Machine-learning estimates, not calculations

[ML-estimated HSE06 hybrid DFT] beta-silicon nitride, beryllium atom occupying a silicon lattice site neighboring a titanium atom occupying a silicon lattice site (Be_Si–Ti_Si): complex binding energy for neutral defects (positive = bound) = 0.4 eV
[ML-predicted HSE06 hybrid DFT] diamond (carbon), gold at a substitutional site neighboring tin at a substitutional site (Au_C–Sn_C): complex binding energy for Au_C^-1 + Sn_C^0 ⇌ (Au_C–Sn_C)^-1 (positive = bound) = 2.87 eV
[ML-HSE06 hybrid DFT] IGZO in P2/m, no. 10, yttrium atom occupying a gallium lattice site neighboring a fluorine interstitial defect (Y_Ga–F_i), alloy with ordered site occupancy: complex binding energy for Y_Ga^0 + F_i^0 ⇌ (Y_Ga–F_i)^0 (positive = bound) = 0.67 eV
[ML-estimated HSE06 hybrid DFT] h-BN in P63/mmc, Al on B's site next to Hf on B's site: complex binding energy for neutral defects (positive = bound) = 0.66 eV
[ML-HSE06 hybrid DFT] 4H-SiC in P63mc, N on C's site next to interstitial K: complex binding energy for N_C^+1 + K_i^+1 + 2 e⁻ ⇌ (N_C–K_i)^0 (positive = bound) = 0.43 eV
[ML-predicted HSE06 hybrid DFT] zinc-blende GaP in F-43m, C on P's site next to interstitial Li: complex binding energy for C_P^-1 + Li_i^+1 ⇌ (C_P–Li_i)^0 (positive = bound) = 0.48 eV
[ML-predicted HSE06 hybrid DFT] silicon, hydrogen interstitial defect neighboring a vanadium interstitial defect: complex binding energy for H_i^-1 + vanadium_i^+1 ⇌ (H_i–vanadium_i)^0 (positive = bound) = 1.86 eV
[estimated HSE06 hybrid DFT] m-zirconia, copper atom occupying a zirconium lattice site neighboring a hydrogen interstitial defect (Cu_Zr–H_i): complex binding energy for Cu_Zr^-3 + H_i^-1 ⇌ (Cu_Zr–H_i)^-4 (positive = bound) = -0.1 eV
[estimated HSE06 hybrid DFT] c-indium oxide, strontium atom occupying an indium lattice site neighboring a tungsten atom occupying an indium lattice site (Sr_In–W_In): complex binding energy for neutral defects (positive = bound) = 3.32 eV
[ML-estimated HSE06 hybrid DFT] hafnon (hafnium silicate), arsenic atom occupying an oxygen lattice site neighboring a titanium atom occupying a hafnium lattice site (As_O–Ti_Hf): complex binding energy for As_O^+1 + Ti_Hf^0 ⇌ (As_O–Ti_Hf)^+1 (positive = bound) = 1.02 eV
[ML-HSE06 hybrid DFT] rhombohedral perovskite lanthanum aluminate, gallium atom occupying a lanthanum lattice site neighboring a missing lanthanum atom (Ga_La–V_La): complex binding energy for Ga_La^+1 + V_La^0 ⇌ (Ga_La–V_La)^+1 (positive = bound) = 0.87 eV
[ML-estimated HSE06 hybrid DFT] zinc-blende Si0.5Ge0.5, bismuth atom occupying a silicon lattice site neighboring a gallium atom occupying a silicon lattice site (Bi_Si–Ga_Si), alloy with ordered site occupancy: complex binding energy for Bi_Si^+1 + Ga_Si^-1 ⇌ (Bi_Si–Ga_Si)^0 (positive = bound) = 0.29 eV
[surrogate HSE06 hybrid DFT] C-type yttrium oxide, tin atom occupying an yttrium lattice site neighboring a titanium atom occupying an yttrium lattice site (Sn_Y–Ti_Y): complex binding energy for Sn_Y^-2 + Ti_Y^-1 ⇌ (Sn_Y–Ti_Y)^-3 (positive = bound) = 0.08 eV
[estimated HSE06 hybrid DFT] α-quartz silica in P3_221, no. 154, silver atom occupying a silicon lattice site neighboring an iron atom occupying a silicon lattice site (Ag_Si–Fe_Si): complex binding energy for neutral defects (positive = bound) = 1.22 eV
[estimated HSE06 hybrid DFT] ordered Hf0.5Zr0.5O2 in Pc, no. 7, nitrogen atom occupying an oxygen lattice site neighboring a phosphorus atom occupying a zirconium lattice site (N_O–P_Zr), alloy with ordered site occupancy: complex binding energy for N_O^-1 + P_Zr^-3 ⇌ (N_O–P_Zr)^-4 (positive = bound) = -0.2 eV
[surrogate HSE06 hybrid DFT] ferroelectric orthorhombic hafnium oxide, titanium atom occupying a hafnium lattice site neighboring a lithium interstitial defect (Ti_Hf–Li_i): complex binding energy for Fermi energy at mid-gap (positive = bound) = 0.38 eV
[ML-predicted HSE06 hybrid DFT] anatase titanium dioxide, missing oxygen atom neighboring a chromium interstitial defect (V_O–Cr_i): complex binding energy for V_O^+2 + Cr_i^+3 ⇌ (V_O–Cr_i)^+5 (positive = bound) = -0.32 eV
[ML-HSE06 hybrid DFT] 2H-tungsten diselenide, indium atom occupying a tungsten lattice site neighboring a sulfur atom occupying a selenium lattice site (In_W–S_Se): complex binding energy for Fermi energy at mid-gap (positive = bound) = 0.12 eV
[ML-HSE06 hybrid DFT] wurtzite GaN in P63mc, Br on N's site next to Zn on Ga's site: complex binding energy for Br_N^+2 + Zn_Ga^-1 ⇌ (Br_N–Zn_Ga)^+1 (positive = bound) = 1.53 eV
[ML-HSE06 hybrid DFT] ZrSiO4 in I41/amd, C on Si's site next to W on Zr's site: complex binding energy for neutral defects (positive = bound) = 0.3 eV
[ML-HSE06 hybrid DFT] β-Ga2O3 in C2/m, Sr on Ga's site next to interstitial N: complex binding energy for neutral defects (positive = bound) = 2.16 eV
[estimated HSE06 hybrid DFT] rutile tin dioxide in P4_2/mnm, no. 136, carbon atom occupying an oxygen lattice site neighboring a nitrogen atom occupying an oxygen lattice site (C_O–N_O): complex binding energy for neutral defects (positive = bound) = 2.71 eV
[ML-predicted HSE06 hybrid DFT] wurtzite beryllium oxide in P6_3mc, no. 186, sodium atom occupying a beryllium lattice site neighboring a zinc atom occupying a beryllium lattice site (Na_Be–Zn_Be): complex binding energy for Fermi energy at the valence band edge (positive = bound) = 0.02 eV
[estimated HSE06 hybrid DFT] ceria (CeO2) in Fm-3m, no. 225, beryllium atom occupying a cerium lattice site neighboring a scandium atom occupying a cerium lattice site (Be_Ce–Sc_Ce): complex binding energy for Be_Ce^+1 + Sc_Ce^+1 ⇌ (Be_Ce–Sc_Ce)^+2 (positive = bound) = 0.93 eV